# Learned estimates of DFT results

Calculations on Zn$_{0.53}$Sn$_{0.38}$P$_{0.09}$O$_{x}$N$_{y}$ glass (N/(N+O) = 0.44) with ML-r2SCAN with HSE06's shift (remark: a learned potential made the glass; this method failed a lab check) yield a predicted band gap energy by the Tauc method of 2.09 eV.

With ML-r2SCAN with HSE06's shift, we obtain for Ga$_{47}$Se$_{29}$Te$_{24}$ glass (remark: a learned potential made the glass; this method failed a lab check) a predicted band gap energy by the Tauc method of 1.27 eV.

With ML-r2SCAN with HSE06's shift, we obtain for amorphous Hf40S39Te21 (remark: a learned potential made the glass; this method failed a lab check) a predicted band gap energy by the Tauc method of 2.15 eV.

Calculations on Si$_{0.62}$P$_{0.18}$B$_{0.14}$Ba$_{0.06}$O$_{1.96}$ glass with ML-r2SCAN with HSE06's shift (remark: a learned potential made the glass; this method failed a lab check) yield a predicted band gap energy by the Tauc method of 7.35 eV.